Estimates from a network trained on simulations:

When CdZnTe$_{2}$(001) contacted by Pd$_{2}$B is calculated with ML-r2SCAN with HSE06 band edges (remark: this method failed a lab check), the electron barrier is 0.7 eV. We ran ML-r2SCAN with HSE06 band edges on Si(111) contacted by HfMo$_{2}$, with segregated La (remark: this method failed a lab check) and found that its electron barrier is 0.3 eV. When diamond(110) contacted by Re$_{2}$P is calculated with ML-r2SCAN with HSE06 band edges (remark: this method failed a lab check), the electron barrier is 4.4 eV. We ran ML-r2SCAN with HSE06 band edges on O-terminated diamond(111) contacted by ZrNi (remark: this method failed a lab check) and found that its electron barrier is 3.7 eV. When Si(110) contacted by Pd$_{2}$B, with segregated Be is calculated with ML-r2SCAN with HSE06 band edges (remark: this method failed a lab check), the electron barrier is 0.6 eV. When ZnS(001) contacted by Nb$_{4}$N$_{5}$ is calculated with ML-r2SCAN with HSE06 band edges (remark: this method failed a lab check), the electron barrier is 1.3 eV. We ran ML-r2SCAN with HSE06 band edges on InAlP$_{2}$(110) contacted by LaB$_{6}$ (remark: this method failed a lab check) and found that its electron barrier is 0.9 eV. When AlN(10-10) contacted by Pd$_{5}$In$_{3}$ is calculated with ML-r2SCAN with HSE06 band edges (remark: this method failed a lab check), the electron barrier is 3.2 eV. We ran ML-r2SCAN with HSE06 band edges on Si(110) contacted by TiZn$_{3}$ (remark: this method failed a lab check) and found that its electron barrier is 0.3 eV. We ran ML-r2SCAN with HSE06 band edges on ZrGa2 on β-Ga2O3(100) (remark: this method failed a lab check) and found that its electron barrier is 0.1 eV. When 6H-SiC(000-1) contacted by V$_{3}$Pd is calculated with ML-r2SCAN with HSE06 band edges (remark: this method failed a lab check), the electron barrier is 1.0 eV. When GaAs(110) contacted by Au$_{3}$Cu is calculated with ML-r2SCAN with HSE06 band edges (remark: this method failed a lab check), the electron barrier is 0.8 eV. When Mg3La on 4H-SiC(0001) is calculated with ML-r2SCAN with HSE06 band edges (remark: this method failed a lab check), the electron barrier is 1.1 eV. When Ge(110) contacted by Ti$_{2}$AlN is calculated with ML-r2SCAN with HSE06 band edges (remark: this method failed a lab check), the electron barrier is 0.4 eV. We ran ML-r2SCAN with HSE06 band edges on O-terminated diamond(111) contacted by Au$_{3}$Cu (remark: this method failed a lab check) and found that its electron barrier is 3.6 eV. When CdTe(001) contacted by YAu is calculated with ML-r2SCAN with HSE06 band edges (remark: this method failed a lab check), the electron barrier is 0.1 eV.